Machine-learning estimates, not calculations

ML-r2SCAN+rVV10 predicts that I4/mcm Co$_2$B (101) grown on Pnma IrSi (101) has a work of separation of 3.89 J/m². ML-r2SCAN+rVV10 predicts that Imm2 Cu$_2$GeTe$_3$ (010) grown on P$\bar{3}$m1 CaMg$_2$Sb$_2$ (10$\bar{1}$1) (remark: this method failed a lab check: work of separation) has a work of separation of 0.44 J/m². ML-r2SCAN+rVV10 gives Fm$\bar{3}$m Ag (100) grown on P$\bar{6}$2m TaN (10$\bar{1}$1) a work of separation of 2.01 J/m². ML-r2SCAN+rVV10 predicts that P4$_2$/mnm IrO$_2$ (101) grown on Im$\bar{3}$m Mo (110) has a work of separation of 4.96 J/m². ML-r2SCAN+rVV10 gives F-43m ZnTe(100) on C2/c Li3TaO4(001) a work of separation of 0.76 J/m². ML-r2SCAN+rVV10 gives P6$_3$/mmc Ti (0001) grown on P6/mmm CoSn (0001) a work of separation of 5.12 J/m². ML-r2SCAN+rVV10 predicts that Pm$\bar{3}$m PbTiO$_3$ (100) grown on I$\bar{4}$2m Cu$_2$CdGeTe$_4$ (001) has a work of separation of 0.66 J/m². ML-r2SCAN+rVV10 gives I4/mmm PbF$_4$ (001) grown on Pm$\bar{3}$m CsPbBr$_3$ (100) a work of separation of 0.7 J/m². ML-r2SCAN+rVV10 gives R3m NiS (10$\bar{1}$1) grown on Fm$\bar{3}$m NaBr (100) (remark: this method failed a lab check: work of separation) a work of separation of 0.25 J/m². ML-r2SCAN+rVV10 gives P6$_3$/mmc WB$_2$ (0001) grown on Pbcn CaNb$_2$O$_6$ (010) (remark: this method failed a lab check: work of separation) a work of separation of 2.11 J/m². ML-r2SCAN+rVV10 predicts that Cmcm NbB (010) grown on P2$_1$/m Ta$_2$Se$_3$ (10$\bar{1}$) has a work of separation of 2.26 J/m². ML-r2SCAN+rVV10 gives F$\bar{4}$3m GaP (100) grown on P4/nmm LiOH (001) a work of separation of 0.36 J/m².